The following values are all machine-learning estimates of the named functional's results, rather than calculations or measurements. Some random noise has been added.

The table lists the ML-estimated HSE binding energy (positive if they attract) (between neutral defects) for the Au-Ru pair (Auᵢ–Ru_Si) in hafnon (hafnium orthosilicate) as 1.4 eV.
The table lists the ML-estimated HSE E$_{b}$ for neutral pair from neutral constituents (> 0 is attractive) for a defect pair of Al at the W position and Cl at the Se position in 2H-WSe$_{2}$ as 1.6 eV.
Checked the ML-estimated HSE Eb for neutral pair from neutral constituents (> 0 is attractive) for a Se–Si defect pair (Se_O–Si_Sn) in rutile tin dioxide and got 0.9 eV.
The ML-estimated HSE data give the association energy (neutral defects, positive means attraction) for interstitial Cl next to interstitial F in α-Al2O3 (R-3c) as 1.54 eV.
Checked the ML-estimated HSE association energy (energy released on pairing, with all species neutral) for the cobalt adatom next to a single tungsten atom replacing Mo in MoSe2 monolayer and got about 1.4 eV.
Based on ML-estimated HSE, the pairwise binding energy for phosphorus substituting for Mo directly beside a single S vacancy in MoS2 monolayer (remark: all defects neutral) is estimated at about 3.0 eV.
Property: binding energy of the complex (neutral pair from neutral constituents, energy cost of separating the pair); system: H on As's site next to H on As's site in cubic BAs (F-43m); ML-estimated HSE value: 0.31 eV.
For a complex of B at an interstitial site and Co at an interstitial site in theta-Al₂O₃, the binding energy (positive if they attract) (between neutral defects) at the ML-estimated HSE level of theory is 2.2 eV.
Turning to a substitutional Pt impurity paired with the Sc interstitial (Pt_C–Scᵢ) in cubic diamond (C), the ML-estimated HSE association energy for neutral pair from neutral constituents (positive if bound) amounts to about 4.7 eV.
The ML-estimated HSE data give the binding energy (positive if they attract) (between neutral defects) for a defect pair of a P-on-As substitution and a Bi-on-Ga substitution (P_As–Bi_Ga) in zinc-blende GaAs as about 0.65 eV.
Q: What is the ML-estimated HSE binding energy (neutral defects, isolated defects minus complex) for a H$_{i}$-Co$_{i}$ pair in 2H-MoS$_{2}$ (P6$_{3}$/mmc, no. 194)? A: 1.8 eV.
The ML-estimated HSE result for the pair binding energy for neutral defects (> 0 is attractive) of a strontium atom occupying a tin lattice site next to a tellurium atom occupying an oxygen lattice site in tetragonal SnO is -0.32 eV.
Note that the ML-estimated HSE binding energy for neutral pair from neutral constituents (energy cost of separating the pair) for a nearest-neighbor $\mathrm{Ni_{Al}}$–$\mathrm{Zn_{i}}$ pair in AlN is 3.3 eV.
ML-estimated HSE puts the binding energy (energy released on pairing) for neutral defects for an As–C defect pair (As$_\text{Zn}$–C$_\text{i}$) in B4 zinc oxide at about 1.9 eV.
For the nearest-neighbour configuration of an extra nickel atom on the monolayer and a single tantalum adatom in MoS2 monolayer, the ML-estimated HSE pair stabilization energy (energy saved by combining two neutral defects into a neutral complex) is 2.10 eV.
According to ML-estimated HSE, the binding energy (positive if they attract) (between neutral defects) for a vacancy–zinc defect pair (V_As–Zn_Al) in B3 aluminium arsenide equals 2.60 eV.
For a system consisting of the (Nb_i–Ru_i) defect complex in fluorite CaF2, the ML-estimated HSE E_bind (neutral pair from neutral constituents, energy released on pairing) is 1.1 eV.
For the binding energy (positive if they attract) (between neutral defects) for a hydrogen–scandium defect pair (H_O–Sc_i) in cubic Sc2O3, the ML-estimated HSE value is about 0.9 eV.
